crystal, symmetry, method, predicted band gap [eV]
TlNa₂CsCl₄, #123, ML-DFT-HSE06, 4.1